Estimates, from a fitted model

Columns: ML-estimated direct gap [electronvolts]; ML-estimated highest Γ-point phonon frequency [THz]; ML-estimated thermal conductivity [W/(cm K)]; ML-estimated low-frequency dielectric constant; ML-estimated energy gap [eV]
Bi₂SeCl₄ 2.69, 7.98, 0.00495, 31, 2.21
Ba₃Ag₂Ge₂S₈ 2.98, 12.2, 0.0066, 12, 2.72
CoCs₄F₁₆Ge₂Na 5.15, 18.7, 0.0087, 5.6, 4.24
CuFe(SO₄)₂ 1.82, 37.3, 0.0297, 8, 2.07
DyCoGaO4 3.40, 21.2, 0.0385, 13, 2.91
Pna21 LiScTe2 1.67, 8.90, 0.0167, 21, 1.15
Tb₉Ti₇O₂₇ 4.25, 22.3, 0.0216, 41, 3.60
YNiAsO₅ 4.48, 26.6, 0.0391, 10, 3.86
K₂Sr₃Hf₃I₂O₁₇ 4.32, 24.4, 0.0148, 17, 3.61
aluminum(II) oxide (AlO) 4.04, 21.3, 0.225, 7.6, 3.61
Er₃Yb₄.₉Eu₀.₁O₁₂ 3.55, 19.7, 0.0359, 16, 4.51
monoclinic CsH₅C₂S (#14) 4.88, 97.7, 0.0153, 4.8, 4.45
monoclinic SrSiSnO₅ (#15) 5.62, 29.8, 0.0309, 15, 5.07
Ga2PtBr8 2.62, 9.69, 0.0078, 5.1, 2.50
Cu₃NbSTe₃ 1.82, 10.8, 0.0223, 9, 1.44
K₀.₀₁Tl₀.₉₉TaS₃ 1.02, 11.7, 0.0090, 41, 0.76
ZnTm₂O₄ 4.93, 19.8, 0.0486, 12, 4.68
Ni₀.₇₈Cr₀.₂₂WO₄ 2.79, 28.0, 0.0340, 14, 2.78
NdZnO₃ 4.74, 18.9, 0.0336, 24, 3.81
bismuth mononitride (BiN) 1.10, 9.91, 0.093, 80, 0.41
MnAg2GeS4 2.38, 11.8, 0.0064, 9, 2.35
AlIn15SiAg4Se28 1.60, 11.2, 0.0100, 11, 1.42
Sr₀.₇₂₁Eu₀.₂₈SnO₂.₈₇ 3.15, 21.6, 0.0291, 18, 3.16
Ca₀.₂Sr₀.₈CeN₂ 1.83, 18.4, 0.0471, 27, 1.82